Neural-network predictions for real and hypothetical materials (not calculations)

When orthorhombic CaLa₅Rh₃O₁₃ (space group Fdd2) is calculated with ML-GW (G0W0@r2SCAN), the estimated Eg is 2.28 eV.

We ran ML-HSE06 on monoclinic C₁₀H₁₄MnO₁₂ (space group C2/c) and found that its estimated Eg is 3.41 eV.

When orthorhombic Rb₂LiAs (space group Cmcm) is calculated with ML-HSE06, the estimated Eg is 1.26 eV.

We ran ML-HSE06 on Na3Li2PaO5 (space group I-4) and found that its estimated Eg is 5.23 eV.

When rhombohedral MgCoH₄ (space group R-3m) is calculated with ML-HSE06, the estimated Eg is 1.01 eV.

When rhombohedral SrIr₂O₆ (space group R3) is calculated with ML-HSE06, the estimated Eg is 0.73 eV.

When LaZn2AlGe (space group P4/nmm) is calculated with ML-HSE06, the estimated Eg is 0.00 eV.

When monoclinic Cs₉Sc₉As₄O₆ (space group Cm) is calculated with ML-HSE06, the estimated Eg is 0.00 eV.

We ran ML-HSE06 on trigonal Re₂NpBr₆ (space group P-31m) and found that its estimated Eg is 1.82 eV.

We ran ML-HSE06 on orthorhombic LaSmN₂ (space group Imm2) (remark: 4f levels left out) and found that its estimated Eg is 0.95 eV.

When orthorhombic BaGaS(BS₃) (space group Pbam) is calculated with ML-HSE06, the estimated Eg is 3.67 eV.

When monoclinic RbYP₂Te₄S₃ (space group C2) is calculated with ML-HSE06, the estimated Eg is 1.64 eV.